Machine-learning estimates, not calculations

Within surrogate r2SCAN+rVV10, a cubic MgAu(110)/cubic TaN(100) stack is found to have an ideal work of separation of 1.7 J m⁻².
Within surrogate r2SCAN+rVV10, a tetragonal TiGa3(112)/TaN(10-11) (P-62m) stack is found to have an ideal work of separation of 2.9 J m⁻².
Within surrogate r2SCAN+rVV10, a hexagonal Ta3AlC2(0001)/hexagonal Ti(0001) stack is found to have an ideal work of separation of 5.9 J m⁻².
Within surrogate r2SCAN+rVV10, a monoclinic NbAs2(10-1)/trigonal CaSb2O6(11-20) stack (remark: this method failed a lab check: work of separation) is found to have an ideal work of separation of 1.2 J m⁻².
a tetragonal SnO2(110)/rhombohedral RbDyS2(11-20) stack was studied in surrogate r2SCAN+rVV10, where its ideal work of separation equals 1.1 J m⁻².
an orthorhombic MoGe2(100)/tetragonal NbPd3(001) stack was studied in surrogate r2SCAN+rVV10, where its ideal work of separation equals 3.7 J m⁻².
Within surrogate r2SCAN+rVV10, Fm-3m Li2S(110) on Pnnm RuP2(101) is found to have an ideal work of separation of 0.9 J m⁻².
Within surrogate r2SCAN+rVV10, a tetragonal MnIr(110)/orthorhombic Ti2Se(010) stack is found to have an ideal work of separation of 4 J m⁻².
Within surrogate r2SCAN+rVV10, Pm-3m Ti3InN(110) on P63/mmc Sr(10-10) is found to have an ideal work of separation of 1.9 J m⁻².
R-3m PtCoO2(0001) on Fm-3m NiSi2(111) was studied in surrogate r2SCAN+rVV10, where its ideal work of separation equals 5.5 J m⁻².
a cubic LaNi2(111)/monoclinic ZnSiO3(100) stack was studied in surrogate r2SCAN+rVV10 (remark: this method failed a lab check: work of separation), where its ideal work of separation equals 3.4 J m⁻².
a cubic LiI(110)/cubic MgTe2(110) stack was studied in surrogate r2SCAN+rVV10, where its ideal work of separation equals 0.4 J m⁻².